Within ML-r²SCAN with HSE06 band edges, substitutional europium on the indium site in In3AlP4 (P-43m, no. 215) (in the growth that favours it most) (remark: further charges may be stable) is found to have a formation energy with the Fermi level at midgap of 2.15 eV. P on Te's site in Tm2GeTe4 (P4122) was studied in an ML model of the study of a defect (r²SCAN, against HSE06's band edges) (remark: further charges may be stable), where its defect formation energy at mid-gap under the most favorable growth conditions equals 0.71 eV. Within ML-r²SCAN+rVV10 with HSE06 band edges, interstitial Ba in Ba3Se2S (Pm) (in the growth that favours it most) (remark: further charges may be stable) is found to have a formation energy with the Fermi level at midgap of 1.15 eV. Within ML-r²SCAN with HSE06 band edges, Zr on Mg's site in MgSe (Fm-3m) (in the growth that favours it most) (remark: further charges may be stable) is found to have a formation energy with the Fermi level at midgap of -0.47 eV. C on Se's site in PtGeSe (Pca21) (in the growth that favours it most) was studied in ML-r²SCAN with HSE06 band edges (remark: further charges may be stable), where its formation energy with the Fermi level at midgap equals 4.35 eV. Within ML-r²SCAN with HSE06 band edges, substitutional fluorine on the oxygen site in BaTiO3 (C2221, no. 20) (in the growth that favours it most) (remark: further charges may be stable) is found to have a formation energy with the Fermi level at midgap of -1.73 eV. A calcium vacancy in Ca3P2 (Ia-3, no. 206) (in the growth that favours it most) was studied in ML-r²SCAN with HSE06 band edges (remark: further charges may be stable), where its formation energy with the Fermi level at midgap equals 2.88 eV. The potassium self-interstitial in KDyO2 (R-3m, no. 166) (in the growth that favours it most) was studied in ML-r²SCAN with HSE06 band edges (remark: further charges may be stable), where its formation energy with the Fermi level at midgap equals 2.96 eV. O on S's site in Ba3SiS5 (Pnma) was studied in an ML model of the study of a defect (r²SCAN+rVV10, against HSE06's band edges) (remark: further charges may be stable), where its defect formation energy at mid-gap under the most favorable growth conditions equals 0.84 eV. Substitutional fluorine on the selenium site in SrTeSe2 (Pm, no. 6) (in the growth that favours it most) was studied in ML-r²SCAN+rVV10 with HSE06 band edges (remark: further charges may be stable), where its formation energy with the Fermi level at midgap equals 1.30 eV. Substitutional titanium on the aluminum site in NaAlSi2O6 (C2/c, no. 15) (in the growth that favours it most) was studied in ML-r²SCAN with HSE06 band edges (remark: further charges may be stable), where its formation energy with the Fermi level at midgap equals -0.02 eV. Within ML-r²SCAN with HSE06 band edges, substitutional silicon on the aluminum site in AlV3O9 (C2/c, no. 15) (in the growth that favours it most) (remark: further charges may be stable) is found to have a formation energy with the Fermi level at midgap of 0.21 eV. Within an ML model of the study of a defect (r²SCAN, against HSE06's band edges), a hydrogen interstitial in YMgLaO4 (Pnma, no. 62) (remark: further charges may be stable) is found to have a defect formation energy at mid-gap under the most favorable growth conditions of 0.60 eV. Within ML-r²SCAN with HSE06 band edges, substitutional phosphorus on the chromium site in CrTaO4 (P41, no. 76) (in the growth that favours it most) (remark: further charges may be stable) is found to have a formation energy with the Fermi level at midgap of 0.87 eV. Interstitial H in HgBe7Te8 (P3m1) was studied in an ML model of the study of a defect (r²SCAN+rVV10, against HSE06's band edges) (remark: further charges may be stable), where its defect formation energy at mid-gap under the most favorable growth conditions equals 1.37 eV. A sulfur vacancy in Sr2OS (P4/nmm, no. 129) was studied in an ML model of the study of a defect (r²SCAN+rVV10, against HSE06's band edges, with one trapped carrier's self-interaction removed) (remark: further charges may be stable), where its defect formation energy at mid-gap under the most favorable growth conditions equals -0.74 eV. A thallium vacancy in Tl3In5Se8 (P422, no. 89) (in the growth that favours it most) was studied in ML-r²SCAN with HSE06 band edges (remark: further charges may be stable), where its formation energy with the Fermi level at midgap equals -0.03 eV. Within an ML model of the study of a defect (r²SCAN, against HSE06's band edges, with one trapped carrier's self-interaction removed), a hydrogen interstitial in FeAlO3 (R-3, no. 148) (remark: further charges may be stable) is found to have a defect formation energy at mid-gap under the most favorable growth conditions of 0.74 eV. Substitutional nickel on the silicon site in cordierite (Mg2Al4Si5O18) (in the growth that favours it most) was studied in ML-r²SCAN with HSE06 band edges (remark: further charges may be stable), where its formation energy with the Fermi level at midgap equals 2.42 eV. An arsenic interstitial in BiCuPtS3 (P212121, no. 19) (in the growth that favours it most) was studied in ML-r²SCAN with HSE06 band edges (remark: further charges may be stable), where its formation energy with the Fermi level at midgap equals 2.43 eV. A hydrogen interstitial in Sr2SnS4 (Ama2, no. 40) (in the growth that favours it most) was studied in ML-r²SCAN+rVV10 with HSE06 band edges (remark: further charges may be stable), where its formation energy with the Fermi level at midgap equals 1.24 eV. Substitutional aluminum on the germanium site in Ag2ZnGeTeS3 (Cm, no. 8) (in the growth that favours it most) was studied in ML-r²SCAN with HSE06 band edges (remark: further charges may be stable), where its formation energy with the Fermi level at midgap equals 0.35 eV. Within an ML model of the study of a defect (r²SCAN, against HSE06's band edges), a hydrogen interstitial in SiO(SeO3) (P21, no. 4) (remark: further charges may be stable) is found to have a defect formation energy at mid-gap under the most favorable growth conditions of 1.29 eV. Substitutional vanadium on the calcium site in CaGa2O4 (Pna21, no. 33) (in the growth that favours it most) was studied in ML-r²SCAN with HSE06 band edges (remark: further charges may be stable), where its formation energy with the Fermi level at midgap equals 0.20 eV. A selenium vacancy in Cu2MgGeSe2S2 (C2, no. 5) (in the growth that favours it most) was studied in ML-r²SCAN with HSE06 band edges (remark: further charges may be stable), where its formation energy with the Fermi level at midgap equals 1.73 eV. Within an ML model of the study of a defect (r²SCAN+rVV10, against HSE06's band edges), a hydrogen interstitial in SiS (Cmcm, no. 63) (remark: further charges may be stable) is found to have a defect formation energy at mid-gap under the most favorable growth conditions of 1.71 eV. Within ML-r²SCAN with HSE06 band edges, substitutional zirconium on the lanthanum site in LaY7O12 (C2/c, no. 15) (in the growth that favours it most) (remark: further charges may be stable) is found to have a formation energy with the Fermi level at midgap of -1.33 eV. Within ML-r²SCAN+rVV10 with HSE06 band edges, substitutional germanium on the molybdenum site in Mo2Se3S (P3m1, no. 156) (in the growth that favours it most) (remark: further charges may be stable) is found to have a formation energy with the Fermi level at midgap of 2.49 eV. Within ML-r²SCAN+rVV10 with HSE06 band edges, a cadmium vacancy in Be2CdZnSe4 (I-42m, no. 121) (in the growth that favours it most) (remark: further charges may be stable) is found to have a formation energy with the Fermi level at midgap of 0.51 eV. Within ML-r²SCAN with HSE06 band edges, Sb on Al's site in Al3SbO7 (F-43m) (in the growth that favours it most) (remark: further charges may be stable) is found to have a formation energy with the Fermi level at midgap of 0.63 eV. Within ML-r²SCAN with HSE06 band edges, a sodium interstitial in PbS3 (P-421m, no. 113) (in the growth that favours it most) (remark: further charges may be stable) is found to have a formation energy with the Fermi level at midgap of 0.71 eV. Substitutional tin on the potassium site in Cu2KNiO4 (I-4, no. 82) (in the growth that favours it most) was studied in ML-r²SCAN with HSE06 band edges (remark: further charges may be stable), where its formation energy with the Fermi level at midgap equals 2.21 eV.